| crystal | space group | system | functional | result |
|---|---|---|---|---|
| Bi | R-3m | Ge at infinite dilution | ML-r2SCAN+rVV10 | heat of solution ΔH_sol from the pure element 0.7 eV |
| Sr3AsN | Pnma | (100) facet, from the bulk band edges | ML-DFT (r2SCAN) | ionization energy 1.8 eV |